Output of a DFT surrogate for possibly hypothetical materials (not calculations).

We ran ML-r2SCAN on Ca3Zn3Ag3Ge5 (P-3, no. 147) and found that its bulk modulus B is 66 GPa.